Surrogate-model predictions

Task: estimate the surrogate r²SCAN+rVV10 result for Ta3Al2C(110) [P4132] on top of tantalum triselenide (001) [P21/m].
Answer: interfacial work of separation 2.21 J m-2

Task: estimate the surrogate r²SCAN+rVV10 result for Cd(0001) on PtSi(111) (MnP structure) (remark: this method has passed no lab check, and failed one on pairs that react).
Answer: interfacial work of separation 1.66 J m-2

Task: estimate the surrogate r²SCAN+rVV10 result for Cmcm SnSe(010) on Fm-3m CaS(100).
Answer: interfacial work of separation 0.41 J m-2

Task: estimate the surrogate r²SCAN+rVV10 result for a cerium(111) coating on tantalum(V) nitride (110) (pseudobrookite structure) (remark: this method failed its lab check).
Answer: interfacial work of separation 2.87 J m-2

Task: estimate the surrogate r²SCAN+rVV10 result for a hafnium(0001) coating on N-terminated ditantalum nitride (−12−11) (ε-Fe2N structure) (remark: this method has passed no lab check, and failed one on pairs that react).
Answer: interfacial work of separation 4.89 J m-2

Q: What does surrogate r²SCAN+rVV10 give for PdCu3(100) [Pm-3m] on top of CaGeN2(100) [I-42d] (remark: this method failed a lab check: work of separation)?
A: The interfacial work of separation is 2.4 J m-2.

Task: estimate the surrogate r²SCAN+rVV10 result for pentamolybdenum trisilicide (110) [I4/mcm] on top of HgCdO2(11-1) [C2/m] (remark: this method failed a lab check: work of separation).
Answer: interfacial work of separation 2.78 J m-2

Task: estimate the surrogate r²SCAN+rVV10 result for Ti2GaC(0001) [P63/mmc] on top of NaScO2(0001) [R-3m] (remark: this method failed a lab check: work of separation).
Answer: interfacial work of separation 0.73 J m-2